Values estimated by a neural network for materials that may not exist (not first-principles results)

Calculations on Mg0.25Zn0.75O/In0.125Ga0.875N on AlN(0001) with ML-HSE06 + spin-orbit coupling (remark: this method failed a lab check) yield a hole barrier from the first layer into the second of -0.33 eV.

With ML-r2SCAN with HSE06 band edges, we obtain for a Cu dopant on a Mg site in cubic Li$_{2}$MgSi (P$\bar{4}$3m) (remark: further charges may be stable) a transition level above valence band (0/-1) of 0.00 eV.